ML estimates:

Ca2ThZrAs4O16 (space group C2, monoclinic) by ML-r²SCAN, quasi-harmonic to first order -> r²SCAN orientation-averaged coefficient of linear thermal expansion at 300 K 8 ×10⁻⁶ K⁻¹
Gd3PrO6 (space group Cmc21) by ML-r²SCAN -> direction-averaged coefficient of linear thermal expansion (CLTE) at 300 K 9 ×10⁻⁶ K⁻¹
PrB2C2 (space group P4/mbm, tetragonal) by ML-r²SCAN, quasi-harmonic to first order -> r²SCAN orientation-averaged coefficient of linear thermal expansion at 300 K 6 ×10⁻⁶ K⁻¹
PbIn4Te3 (space group I4/mcm) by ML-r²SCAN, quasi-harmonic to first order -> r²SCAN orientation-averaged coefficient of linear thermal expansion at 300 K 24 ×10⁻⁶ K⁻¹
NbP (space group I41md) by ML-r²SCAN -> direction-averaged coefficient of linear thermal expansion (CLTE) at 300 K 6 ×10⁻⁶ K⁻¹
Ba3Rh(BO3)3 (space group R-3, rhombohedral) by ML-r²SCAN, quasi-harmonic to first order -> r²SCAN orientation-averaged coefficient of linear thermal expansion at 300 K 10 ×10⁻⁶ K⁻¹
Y11Te6C6 (space group P41, tetragonal) by ML-r²SCAN -> direction-averaged coefficient of linear thermal expansion (CLTE) at 300 K 10 ×10⁻⁶ K⁻¹
BaP2Pd17Au21 (space group Ama2, orthorhombic) by ML-r²SCAN -> direction-averaged coefficient of linear thermal expansion (CLTE) at 300 K 14 ×10⁻⁶ K⁻¹
Ba6SrCa5 (space group Fd-3m, cubic) by ML-r²SCAN, quasi-harmonic to first order -> r²SCAN orientation-averaged coefficient of linear thermal expansion at 300 K 20 ×10⁻⁶ K⁻¹
SnRh2 (space group Immm, orthorhombic) by ML-r²SCAN, quasi-harmonic to first order -> r²SCAN orientation-averaged coefficient of linear thermal expansion at 300 K 10 ×10⁻⁶ K⁻¹
Ba5PdO (space group C2/c, monoclinic) by ML-r²SCAN -> direction-averaged coefficient of linear thermal expansion (CLTE) at 300 K 17 ×10⁻⁶ K⁻¹
rocksalt-derived Mg2NbN3 (space group C2/m, monoclinic) by ML-r²SCAN, quasi-harmonic to first order -> r²SCAN orientation-averaged coefficient of linear thermal expansion at 300 K 11 ×10⁻⁶ K⁻¹
Ta2MnRu3 (space group P63/mmc, hexagonal) by ML-r²SCAN, quasi-harmonic to first order -> r²SCAN orientation-averaged coefficient of linear thermal expansion at 300 K 7 ×10⁻⁶ K⁻¹
LiCa2Hf (space group P21/m, monoclinic) by ML-r²SCAN, quasi-harmonic to first order -> r²SCAN orientation-averaged coefficient of linear thermal expansion at 300 K 18 ×10⁻⁶ K⁻¹
Sr2Pt2In (space group C2/c, monoclinic) by ML-r²SCAN, quasi-harmonic to first order -> r²SCAN orientation-averaged coefficient of linear thermal expansion at 300 K 13 ×10⁻⁶ K⁻¹
CoGaAl (space group Pnma, orthorhombic) by ML-r²SCAN, quasi-harmonic to first order -> r²SCAN orientation-averaged coefficient of linear thermal expansion at 300 K 12 ×10⁻⁶ K⁻¹